Estimates, from a fitted model

For each compound: ML-estimated static dielectric constant; ML-estimated band-gap energy [eV]; ML-estimated room-temperature thermal conductivity [W/(m K)]
BaAg2As2Se7 = 14.4 1.6 0.409
Ca2YSbO6 (P21/c) = 16.2 4.2 3.37
MgN3 = 6.2 4.7 5.6
Ca2CoGe2O7 = 12.4 3.4 2.35
Zn4Ni5Te3O18 = 10.7 2.9 4.49
BGe = 15.3 1.3 34.8
ErTiNbO6 (Pnma) = 28.1 3.5 2.01
Cr2SiTe7Sb2 = 45.2 0.28 0.81
KAlGe3O8 = 7.4 5.4 2.62
K4Zn3F10 = 8.3 7.5 3.63
Sr2CuGe2O7 = 8.8 3.0 3.03
PrYO3 = 23.2 5.3 2.38
VBr3O = 5.7 1.7 0.89
SiH9P2NO = 5.1 5.6 1.72
BaCS3 = 9.4 3.7 1.08
Pb0.06Ge0.94Te = 107 0.60 1.37
Ce3Ta3Sn5O22 = 24.3 2.9 3.58
GeIBr = 21.3 2.7 0.91
CaSiRuSeO8 = 8.5 2.2 2.76
HgHIrIO6 = 12.0 2.4 1.13
BaSn0.35Ti0.65O3 (P4mm) = 112 3.2 2.97
Ba9Ce2Ti12O36 = 161 3.3 1.93
Sr2CuPb2O7 = 17.1 1.6 1.65
Nd(AlO2)3 = 12.6 6.3 4.52